Predictions of a model fitted to DFT (not calculations):

Formula & Space group & Theory & Result \\
\hline
FeMnNaO$_4$ & Pnma, No. 62 & ML-r2SCAN+U & F$_{vib}$ including zero-point energy at 1000 K -193 meV/atom \\
Ag2InBTe4 & I-4 & ML-r2SCAN+rVV10 & F$_{vib}$ including zero-point energy at 600 K -208 meV/atom \\
Hg$_2$RbFrI$_2$F$_4$ & P-1, No. 2 & ML-r2SCAN+rVV10 & cohesive energy E$_c$ 2.75 eV atom⁻¹ \\
CuIr$_2$Hf$_3$ & Cmmm, No. 65 & ML-DFT-r2SCAN & 33 component of the elastic stiffness tensor in Voigt notation 252 GPa \\